Surrogate-model predictions

Calculations on Fm-3m Pd(111) on Pm-3m BaNbO3(110) with ML-estimated r2SCAN+rVV10 yield a W_sep of 2 J/m².